formula  space group  functional  result
Ti4Cu9Ag3Se12  #12  ML-r2SCAN+D4  calculated density 6.1 g/cm^3
Ni3CO2  #71  ML-DFT (r2SCAN)  largest intraband plasma frequency 4.1 eV